Surrogate-model predictions

[ML-HSE06] cubic BAs (F-43m), extra H atom between lattice sites adjacent to one Ni atom in an interstitial position: stabilization energy of the pair in H_i(0) + Ni_i(0) → H_i–Ni_i(0) = 0.44 eV
[surrogate HSE06] 2H-MoS2 (P63/mmc), nearest-neighbour configuration of Re occupying one Mo site and Li occupying one Mo site: binding energy in the neutral charge state = 1.48 eV
[ML-estimated HSE06] alpha-quartz SiO2, nearest-neighbour configuration of interstitial O and interstitial F (remark: shallow levels aren't counted): thermodynamic charge transition level (-1/-3) from the valence band = 5.3 eV
[estimated HSE06] monoclinic HfO2 (P21/c), W in place of one Hf atom beside a Nb_Hf substitution (remark: shallow levels aren't counted): location of ε(+2/+1) above the valence band edge = 3.3 eV
[ML-predicted HSE06] α-Al2O3, complex of Ca substituting for Al and substitutional Sn on the Al sublattice (remark: shallow levels aren't counted): transition level above valence band (+2/+1) = 0.32 eV
[surrogate r2SCAN] SiC (F-43m), I migration by the vacancy mechanism, 3C, on Si's site, paired with a vacancy of Si, charge 0: migration barrier = 4.46 eV
[ML-HSE06] monoclinic ZrO2 (P21/c), C_i interstitial beside sodium replacing a zirconium atom: binding energy of the -5 complex = -0.83 eV
[ML-HSE06] β-Ga2O3, Cu substituting for Ga with C substituting for O as its nearest neighbour: binding energy (positive if they attract) (C_O(+4) + Cu_Ga(0) → C_O–Cu_Ga(+4)) = 3.96 eV
[surrogate HSE06] β-Si3N4, Na_Si-C_i complex (remark: shallow levels aren't counted): transition level below conduction band (+1/0) = 4.7 eV
[estimated HSE06] wurtzite ZnO, O at an interstitial site in the first coordination shell of S substituting for O (remark: shallow levels aren't counted): transition level above valence band (+3/+2) = 0.42 eV
[surrogate r2SCAN] AlAs (F-43m), 0 state of interstitial Sn atoms, zinc-blende: migration barrier = 1.01 eV
[ML-estimated HSE06] hexagonal La2O3, arsenic substituting for oxygen next to a Ga_O substitution: charge-conserving binding energy for As_O(-1) + Ga_O(0) → As_O–Ga_O(-1) = 1.27 eV
[ML-estimated HSE06] Si-I, C on Si's site next to interstitial K: pair binding energy (C_Si(0) + K_i(+1) → C_Si–K_i(+1)) = -0.21 eV
[ML-HSE06] orthorhombic Si2N2O, nearest-neighbor pair of interstitial chlorine and zinc in place of one silicon atom: defect-pair binding energy for Zn_Si(-2) + Cl_i(-1) → Zn_Si–Cl_i(-3) = -0.56 eV
[ML-r2SCAN] Y2O3 (Ia-3), interstitially diffusing Ge in charge state +2, bixbyite: hopping barrier for long-range diffusion = 1.45 eV
[estimated HSE06] bixbyite In2O3 (Ia-3), Mo on In's site next to P on In's site: complex binding energy, Mo_In(+3) + P_In(+2) → Mo_In–P_In(+5) = -1.03 eV
[estimated HSE06] wurtzite GaN, 1NN complex of interstitial Be with interstitial Be: stabilization energy of the pair in Be_i(+2) + Be_i(+2) + 2 e⁻ → Be_i–Be_i(+2) = -0.2 eV
[ML-HSE06] cubic InP (F-43m), Fe atom at an interstitial site beside Cd at an In site (remark: shallow levels aren't counted): location of ε(+1/0) above the valence band edge = 0.58 eV
[ML-estimated HSE06] zinc-blende GaAs (F-43m), F on the As site next to substitutional K on the Ga sublattice (remark: shallow levels aren't counted): +1/0 level relative to the VBM = 0.04 eV
[surrogate HSE06] rock-salt MgO, Br on O's site next to Na on Mg's site: binding energy (positive if they attract) (Br_O(+1) + Na_Mg(-1) → Br_O–Na_Mg(0)) = 0.69 eV
[ML-predicted HSE06] diamond, Pt on the C sublattice adjacent to substitutional Ga on the C site: association energy for Ga_C(0) + Pt_C(+1) → Ga_C–Pt_C(+1) = 3.82 eV
[ML-predicted HSE06] α-quartz GeO2, B in place of one Ge atom next to La substituting for Ge: binding energy with the Fermi level at mid-gap = 0.49 eV
[estimated r2SCAN] CaF2 (Fm-3m), S migration by the interstitial mechanism, fluorite-type, charge -2: migration barrier = 0.99 eV
[surrogate r2SCAN] SnO (P4/nmm), C(O) diffusing via V(O) carrying total charge 0, tetragonal: migration barrier = 1.53 eV
[surrogate HSE06] HfZrO4 (Pc), nearest-neighbor pair of Si replacing a Hf atom and a Sb_Zr substitution, an ordered alloy: charge-neutral pair binding energy = 0.36 eV
[surrogate r2SCAN] ZrSiO4, 0 state of interstitial Cu, zircon-type: migration energy = 0.13 eV
[surrogate HSE06] zinc-blende SiGe, Bi on Ge's site next to a vacancy of Ge, an ordered alloy: neutral-state association energy = 1.38 eV
[estimated HSE06] w-AlN, Fe on Al's site next to Zn on Al's site: Fermi-level-dependent binding energy at the conduction band's bottom = -0.49 eV
[ML-HSE06] bixbyite Sc2O3, K on Sc's site next to Re on Sc's site (remark: shallow levels aren't counted): 0/-1 ionization level above the VBM = 3.62 eV
[estimated HSE06] crystalline InGaZnO4, with Ga and Zn ordered in rows, Li_In-P_Zn complex (remark: shallow levels aren't counted): location of ε(+1/-1) above the valence band edge = 2.9 eV
[ML-HSE06] CuAu-I ordered InGaAs2 (P-4m2), Fe on Ga's site next to a vacancy of In, an ordered alloy (remark: shallow levels aren't counted): -1/-2 level, VBM-referenced = 0.51 eV